Properties predicted by machine learning for real and hypothetical materials

[ML-DFT-r2SCAN] crystalline V3PdN4 on amorphous HfO2 with 4.5 O/nm² between them (remark: a learned potential made the glass): unrelaxed work of separation = 3.5 J/m²